Estimates, from a fitted model

Columns: ML-estimated elastic stiffness constant C44 [GPa]; ML-estimated bulk modulus B [GPa]
palladium monochloride (PdCl) = 12.7 35
Nb0.6Mg0.4PbO3 = 70 110